# Output of a DFT surrogate for known or invented materials (not first-principles results)

ML-DFT (r2SCAN) run on Y2Co2SnRh3 (Cm) finished: ΔH_f (incl. SOC) = -0.50 eV/atom
ML-DFT (r2SCAN) run on monoclinic Ba2Y(BO3)2Cl (No. 11) finished: ΔH_f (incl. SOC) = -3.20 eV/atom